Estimates, from a fitted model

For each compound: ML-estimated shear modulus [GPa]; ML-estimated bulk modulus [GPa]; ML-estimated T_m [K]
Ta<sub>2</sub>GeBi<sub>6</sub>Te<sub>15</sub> | 20.2 36 953
Si<sub>3</sub>Fe<sub>3</sub>In<sub>2</sub>O<sub>12</sub> | 69 160 1722
Zr<sub>4</sub>RhC<sub>3</sub> (zirconium rhodium carbide) | 108 190 2690
sodium erbium fluoride | 33.6 76 1176
intermetallic Zr<sub>0.9</sub>Ce<sub>0.1</sub> | 32.0 79 1663
Ca<sub>3</sub>Zr<sub>3</sub>Si<sub>2</sub>Ag<sub>6</sub>O<sub>16</sub> | 41.2 110 1582
MnAgF3 | 23.3 77 1032
Fe<sub>2.925</sub>Ca<sub>0.0729</sub>Ba<sub>0.0081</sub>Mg<sub>0.069</sub>Al<sub>1.9</sub>Si<sub>3</sub>O<sub>12</sub> | 94 180 1732
barium gallate | 37.4 80 1849
intermetallic ReV | 151 280 2788
Ti2PtN | 106 240 2182
Ti4N7 [P-1] | 149 260 1972
intermetallic Sc<sub>0.97</sub>Mg<sub>0.03</sub> | 30.0 56 1686
Ni<sub>2</sub>SnO<sub>4</sub> (nickel tin oxide) | 74 190 2086
I<sub>2</sub>O<sub>7</sub> | 23.7 28 465
W2N [Pbcn] | 152 380 2588